Machine-learning estimates, not calculations

At the estimated hybrid DFT (HSE06) level, As on Si's site next to interstitial Li in 4H-SiC (space group P63mc) (remark: shallow levels aren't counted) shows a (2+/0) level relative to the valence band maximum of 2.41 eV. According to ML-predicted hybrid DFT (HSE06), the Ag–Mg complex (Ag_Al–Mg_La) in rhombohedral LaAlO₃ (remark: shallow levels aren't counted) has a (1-/2-) level relative to the valence band maximum of 1.28 eV. At the estimated hybrid DFT (HSE06) level, the Ca–Re complex (Ca_Ga–Re_Ga) in β-Ga₂O₃ (space group C2/m, #12) (remark: shallow levels aren't counted) shows a (0/1-) level relative to the valence band maximum of 3.99 eV. At the ML-hybrid DFT (HSE06) level, the As–S complex (As_Ge–S_O) in rutile GeO₂ (remark: shallow levels aren't counted) shows a (1+/1-) level relative to the valence band maximum of 3.44 eV. At the estimated hybrid DFT (HSE06) level, the Be–Si complex (Be_Hf–Si_Hf) in monoclinic HfZrO₄ (space group Pc, #7) (chemically ordered alloy) (remark: shallow levels aren't counted) shows a (0/2-) level relative to the valence band maximum of 1.53 eV. According to surrogate hybrid DFT (HSE06), the B–Hf complex (B_Si–Hf_Si) in sinoite (Si₂N₂O) (remark: shallow levels aren't counted) has a (0/1-) level relative to the valence band maximum of 1.24 eV. According to ML-hybrid DFT (HSE06), Ca on Hf's site next to interstitial N in monoclinic HfO2 (space group P21/c) (remark: shallow levels aren't counted) has a (3-/5-) level relative to the valence band maximum of 4.14 eV. According to ML-hybrid DFT (HSE06), Ca on In's site next to Mn on In's site in bixbyite In2O3 (space group Ia-3) (remark: shallow levels aren't counted) has a (0/1-) level relative to the valence band maximum of 1.95 eV.